Within ML-r2SCAN+rVV10, MoH₆C₇BrO₇ (#29) is found to have a formation enthalpy of -0.7 eV per atom. Within ML-r2SCAN with HSE06 band edges, the ZrNi₂Si₂/AlGaN₂(0001̄) metal-semiconductor junction (remark: this method failed a lab check) is found to have an electron Schottky barrier of 1.0 eV. SrTiO3/Sr0.5Ca0.5Hf0.25Sn0.75O3 on LaScO3(001) was studied in an ML model of a dielectric-dependent hybrid with spin–orbit coupling (remark: this method failed a lab check), where its VBO (SrTiO₃ relative to Sr₀.₅Ca₀.₅Hf₀.₂₅Sn₀.₇₅O₃) equals 1.1 eV. SnY₂ZnO₆ (#148) was studied in ML-r2SCAN, without spin-orbit coupling, over all directions, where its effective mass of electrons equals 0.4 m_e. melt-quenched amorphous silicon boron scandium oxynitride (B/(Si+B+Sc) = 0.36, Sc/(Si+B+Sc) = 0.15, N/(N+O) = 0.5) was studied in ML-r2SCAN with HSE06's shift (remark: a learned potential made the glass; this method failed a lab check), where its predicted Tauc gap equals 4.5 eV. melt-quenched amorphous Ge₀.₃₅Si₀.₁Sb₀.₀₇Se₀.₂₇S₀.₂₁ was studied in ML-r2SCAN+D3 (remark: a learned potential made the glass), where its formation energy E_f equals -0.2 eV per atom. a film of Ni(111) on Si-terminated Ti₃SiC₂(0001) was studied in ML-r2SCAN+rVV10 (remark: this method failed a lab check), where its ideal work of separation equals 4.4 J m-2. a Mo₃LaSe₃(213̄0) slab (#176) was studied in ML-r2SCAN+rVV10, where its work function equals 3.5 eV. Within ML-r2SCAN+rVV10, a FeMn₂Ta₃(112) slab (#123) is found to have a work function of 4.4 eV. Within ML-r²SCAN, LiCa2Al(CN2)4 (C2/c) is found to have a predicted band gap E_g of 4.1 eV. Within ML-r2SCAN+rVV10, PbCu₇In₇Zr₁₆ (#6) is found to have a predicted band gap E_g of 0.0 eV. Bi₆P₃WO₁₉ (#4) was studied in ML-r2SCAN+U, where its formation enthalpy equals -2.0 eV per atom. a ZrUK₂O₆(111) slab (#225) (from the bulk band edges) was studied in ML-r²SCAN, where its ionisation energy equals 5.1 eV. Within ML-r²SCAN, PdRhB (#43) is found to have a Drude plasma frequency calculated with r2SCAN of 3.6 eV. Within ML-r2SCAN+rVV10, I41md NbP(001) on Pnma CaTiO3(100) (remark: this method failed a lab check) is found to have an ideal work of separation of 2.3 J m-2. Within ML-r2SCAN+rVV10, Cu₂In₃SiAsSe₆ (#2) is found to have an average linear thermal expansion coefficient at 300 K of 9 10⁻⁶/K. a MoEr₂O₅(121) slab (#84) was studied in ML-r²SCAN, where its specific surface energy equals 1.2 J m-2. Sc2MnVFe2 (Imma) was studied in ML-r²SCAN, where its plasma frequency equals 2.8 eV. Mg₈Na₅RbO₁₁ (#2) was studied in ML-r²SCAN, where its hole eff. mass equals 5 m_e. Within ML-r2SCAN+rVV10, Ni₄La₂Sb₃P (#115) (remark: without LO-TO splitting) is found to have an ω_max(Γ) of 271 cm⁻¹. melt-quenched amorphous P₀.₆₁Hf₀.₃₉O₂.₃₀₅ was studied in ML-r2SCAN+rVV10 (remark: a learned potential made the glass), where its ρ equals 4.6 g/cm3. MoSSe monolayer (Se side down) contacted by Pb(100) was studied in ML-r2SCAN+rVV10, where its unrelaxed separation energy per unit area equals 0.4 J m-2. a film of CoAl(110) on MoB(110) was studied in ML-r2SCAN+rVV10 (remark: this method failed a lab check), where its ideal work of separation equals 3.8 J m-2. CaPd3F9 (Cc) was studied in ML-HSE06, on the structure from r2SCAN, where its HSE06 electronic dielectric constant equals 3.2. Within ML-r²SCAN, Ca₁₂GeV₇O₃₂ (#1) is found to have a bulk modulus B_0 of 86 GPa. amorphous Ge20Se39S41 was studied in ML-r2SCAN+rVV10 (remark: a learned potential made the glass), where its ΔE_f equals -0.1 eV per atom. Within ML-r2SCAN+rVV10, KSr3Mg4In3GaCu4 (P4mm) is found to have a plasma frequency of 4.4 eV. Te and In on each other's sites in In2Te3 (Pnma) (charge: 0) was studied in ML-r2SCAN+rVV10, where its ΔE for site exchange of a nearby atom pair equals 2.1 eV. Cu₄Mg₄Th₂SiGe₂ (#8) was studied in ML-r²SCAN, where its bulk modulus B_0 equals 89 GPa. an Y₂Li₃CsS₅(010) slab (#63) was studied in ML-r2SCAN+rVV10, where its specific surface energy equals 0.4 J m-2. Within ML-r²SCAN, Sr3CaLaY3Ti4 (Pmmm) is found to have an electrical resistivity at 300 K of 137 micro-ohm cm. a film of Re(0001) on CaTiO₃(001) was studied in ML-r2SCAN+rVV10 with HSE06 band edges, where its electron Schottky barrier equals 0.2 eV.